Within ML-r²SCAN, Sc2GaS (R-3m) is found to have a states at the Fermi level of 0.437 per eV per atom.